Surrogate-model predictions

surrogate r²SCAN+rVV10 predicts that Im-3m W(110) on P-3m1 Mg3Sb2(10-11) (remark: this method failed a lab check: work of separation) has a work of separation per unit area of 2.2 J m-2.
surrogate r²SCAN+rVV10 gives Al(111)/LaGaO<sub>3</sub>(110) (remark: this method failed a lab check: work of separation) a work of separation per unit area of 1.5 J m-2.